Properties predicted by machine learning for real and hypothetical materials (not first-principles results):

With ML-r²SCAN+rVV10, we obtain for Sr₂Pd₂Sb₂P (C2/m) a N(E_F) of 0.377 per eV per atom.